Machine-learning estimates, not calculations

ML-HSE06 run on wurtzite GaN (P63mc), complex of a zirconium atom occupying a gallium site and an extra, interstitial fluorine atom finished: binding energy (Fermi level at mid-gap) = 1.04 eV
ML-estimated HSE06 run on polar orthorhombic HfO2, complex of C on the O sublattice and Ca on the Hf sublattice at nearest-neighbour separation finished: energy lowering upon pairing, C_O(+3) + Ca_Hf(-2) → C_O–Ca_Hf(+1) = 1.69 eV
ML-HSE06 run on monoclinic ZrO2 (P21/c), substitutional W on the Zr site and one F atom in an interstitial position on neighbouring sites finished: binding energy of the complex formed via W_Zr(+1) + F_i(-1) → W_Zr–F_i(0) = 0.4 eV
estimated HSE06 run on 4H-SiC, Ga_C substitution next to a P_C substitution (remark: shallow levels aren't counted) finished: location of ε(+1/0) above the valence band edge = 0.94 eV
ML-predicted HSE06 run on silicon, interstitial Fe atom and interstitial Na side by side finished: charge-conserving binding energy for Fe_i(0) + Na_i(+1) → Fe_i–Na_i(+1) = 0.15 eV
ML-predicted HSE06 run on β-Ga2O3, extra, interstitial oxygen atom beside a Cd_Ga substitution (remark: shallow levels aren't counted) finished: 0/-1 thermodynamic level (from VBM) = 2.05 eV
surrogate HSE06 run on α-Al2O3, Ag_Al substitution paired with substitutional Zn on the Al sublattice (remark: shallow levels aren't counted) finished: (-1/-2) level measured from the valence band maximum = 1.77 eV
ML-HSE06 run on alpha-quartz SiO2 (P3221), substitutional Al on the Si sublattice paired with Cu substituting for Si (remark: shallow levels aren't counted) finished: (-3/-4) level measured from the valence band maximum = 5.84 eV